Estimates for ideal, clean interfaces

formula; method; remark; W_sep [J m-2]
cubic Mo3Si(110)/orthorhombic IrGe(001) stack; ML-r2SCAN+rVV10; -; 4.04
P63/mmc Pt2B(0001) on R-3m KErS2(0001); ML-r2SCAN+rVV10; this method failed a lab check: work of separation; 0.48
fcc Ag(110)/orthorhombic FeSe2(101) stack; ML-r2SCAN+rVV10; this method failed a lab check: work of separation; 1.22
cubic TiW(110) [bcc (110)]/CsCl-type TlCl(110) stack; ML-r2SCAN+rVV10; this method failed a lab check: work of separation; 1.33